Rough figures, taken from calculations and perturbed at random

Formula  Symmetry  Case  Functional  Binding energy for Ti_Hf(-2) + H_i(-1) → Ti_Hf–H_i(-3) [eV]
HfO2  Pca21  Ti substituting for Hf and the H_i defect side by side  approximate HSE06  0.03